Estimates, from a fitted model

By comparison, the ML-estimated hardness of AlCoCuPd is 7.0 GPa.
Caption: Hf2Ir2Pd4B unit cell. ML-estimated hardness: 8.0 GPa.
ErAl13 has an ML-estimated hardness of 1.84 GPa at room temperature.